crystal & space group & functional & remark & result \\
\hline
junction between Zn₀.₀₆₂₅Cd₀.₉₃₇₅S and In₀.₅₆₂₅Al₀.₄₃₇₅As, coherently strained to (001)-oriented Cd₀.₁₂₅Mg₀.₈₇₅Se & - & ML-HSE06+SOC & this method failed a lab check & CBM of In₀.₅₆₂₅Al₀.₄₃₇₅As relative to Zn₀.₀₆₂₅Cd₀.₉₃₇₅S 0.37 eV \\
amorphous Fe₄₇Ta₃₂B₁₂Al₉ alloy & - & ML-r²SCAN & a learned potential made the glass & mass density ρm 11.05 g cm⁻³ \\
Y₄Mn₅ZrSe₁₅ & No. 1 & ML-HSE06 & - & predicted band gap 0.03 eV \\
IrAu(001) & No. 129 & ML-r²SCAN & - & ΔE_NH₃* (r2SCAN) -0.60 eV \\